Surrogate-model predictions

- ZnTe, Hf_Zn + V_Zn complex [-2], zinc-blende: ML-HSE06 migration barrier 1.66 eV
- GaP, La interstitial in the +3 charge state, zinc-blende: estimated r2SCAN migration enthalpy 1.43 eV
- In0.5Ga0.5As, with In and Ga in alternate (001) planes (the real alloy is mostly random), B interstitial, q = -1: ML-estimated HSE06 kinetic barrier to long-range diffusion 1.03 eV
- CdTe (F-43m), -2 state of C in interstitial configuration, zinc-blende: ML-r2SCAN migration barrier 0.88 eV
- zircon, ZrSiO4, Ta_int carrying total charge +5: ML-HSE06 migration barrier 1.12 eV
- hexagonal La2O3, interstitial Ag atoms in the +2 charge state: ML-r2SCAN migration barrier 1.08 eV
- TiO2, mobile interstitial Ru [+1], rutile: ML-estimated HSE06 migration barrier 1.28 eV
- hcp Co, H_Co–V_Co pair: ML-r2SCAN migration barrier 0.63 eV
- GaSb (F-43m), Si_int(0), zinc-blende: ML-HSE06 kinetic barrier to long-range diffusion 0.58 eV
- TiSi2, Au substituting Si and migrating via a Si vacancy, C54: ML-estimated r2SCAN kinetic barrier to long-range diffusion 1.27 eV
- ZrO2 (P21/c), Ru on interstitial sites in the 0 charge state, monoclinic: ML-HSE06 diffusion barrier 2.51 eV
- GaAs (F-43m), Hf on interstitial sites [+2], zinc-blende: ML-HSE06 rate-limiting migration barrier 1.82 eV
- AlN (P63mc), Se_N–V_N complex carrying total charge +2, wurtzite: ML-predicted r2SCAN activation energy for migration 4.82 eV
- SnO, As substituting O and migrating via a O vacancy in the +1 charge state, tetragonal: ML-predicted r2SCAN activation energy for migration 1.7 eV
- WS2 (P63/mmc), diffusing As interstitials in the +1 charge state, bulk 2H: ML-estimated HSE06 diffusion barrier 0.93 eV
- zinc-blende ZnSe, S_i(0): ML-estimated r2SCAN energy barrier for diffusion (excluding formation) 0.66 eV
- BAs, H_int^+1, zinc-blende: ML-estimated r2SCAN migration energy 0.74 eV
- cuprite Cu2O, Ru_i with charge +2: ML-estimated r2SCAN long-range migration barrier 1.26 eV
- rock-salt TiN, substitutional H on the Ti sublattice diffusing with a Ti vacancy: ML-r2SCAN energy barrier for diffusion (excluding formation) 2.46 eV
- ZnS, diffusing Bi interstitials with charge +1, zinc-blende: estimated r2SCAN migration enthalpy 0.85 eV
- Si2N2O (Cmc21), In interstitial [+3], orthorhombic: ML-HSE06 migration barrier 1.06 eV
- ZnO (P63mc), vacancy-mediated P diffusion, wurtzite, on O's site, paired with a vacancy of O, charge -1: estimated r2SCAN activation energy for migration 2.89 eV
- HfO2 (P21/c), B migration by the interstitial mechanism, monoclinic, charge -1: surrogate r2SCAN migration barrier 1.75 eV
- SiC (P63mc), O_C-V_C pair in the -2 charge state, 4H: ML-predicted r2SCAN long-range migration barrier 3.76 eV
- CaF2, As in interstitial configuration, q = +3, fluorite-type: ML-predicted r2SCAN energy barrier for diffusion (excluding formation) 1.89 eV
- Y2O3 (Ia-3), As migration by the interstitial mechanism, bixbyite, charge +5: ML-estimated r2SCAN activation energy for migration 2.15 eV
- MgO (Fm-3m), Sb interstitial, q = +3, rock-salt: surrogate r2SCAN energy barrier for diffusion (excluding formation) 2.31 eV
- SiGe, ordered as zinc blende (the real alloy is random), Cr_i in charge state +3: ML-predicted r2SCAN migration energy 1.26 eV
- In2O3, He_int in charge state +2, bixbyite: ML-predicted r2SCAN migration energy 1.1 eV
- AlAs, As-site S with an adjacent As vacancy in the 0 charge state, zinc-blende: estimated HSE06 migration barrier 2.54 eV
- Nb (Im-3m), Pd on Nb moving with a neighbouring V_Nb, bcc: ML-predicted r2SCAN energy barrier for diffusion (excluding formation) 1.27 eV
- Rh (Fm-3m), interstitial F atoms, fcc: surrogate r2SCAN diffusion barrier 0.64 eV